Surrogate-model predictions

Within ML-estimated r²SCAN+rVV10, Pnma CoB(110) on P-3m1 Er2O2Se(01-11) (remark: this method failed a lab check: work of separation) is found to have a work per unit area to separate the interface into two free surfaces of 1.66 J/m².
Pm3̄m VTc(111) on top of Fm3̄m Pt(111) was studied in ML-estimated r²SCAN+rVV10, where its work per unit area to separate the interface into two free surfaces equals 5.24 J/m².
P6₃/mmc Ti(101̄0) on top of Fm3̄m NaCl(100) was studied in ML-estimated r²SCAN+rVV10 (remark: this method failed a lab check: work of separation), where its work per unit area to separate the interface into two free surfaces equals 0.74 J/m².
Fm3̄m LaS(100) on top of Pm3̄m Ni₃Si(110) was studied in ML-estimated r²SCAN+rVV10, where its work per unit area to separate the interface into two free surfaces equals 2.59 J/m².
Within ML-estimated r²SCAN+rVV10, Pm-3n Nb3Ge(110) on F-43m GaAs(110) (remark: this method failed a lab check: work of separation) is found to have a work per unit area to separate the interface into two free surfaces of 2.97 J/m².
F4̄3m SiGe(110) on top of Amm2 KNbO₃(010) was studied in ML-estimated r²SCAN+rVV10, where its work per unit area to separate the interface into two free surfaces equals 1.48 J/m².
Pnma YF3(010) on C2/c SrAl4O7(001) was studied in ML-estimated r²SCAN+rVV10, where its work per unit area to separate the interface into two free surfaces equals 1.59 J/m².
Within ML-estimated r²SCAN+rVV10, a CoAl(110)/RhSi(110) stack (remark: this method has passed no lab check, and failed one on pairs that react) is found to have a reversible work per unit area to separate the interface into two free surfaces of 3.34 J/m².